- Ba₃CuN₃ (P4/mmm): ML-r2SCAN incompressibility 60 GPa
- Zn4MnAl2Te8 (I-4m2): ML-r2SCAN+rVV10 incompressibility 43.9 GPa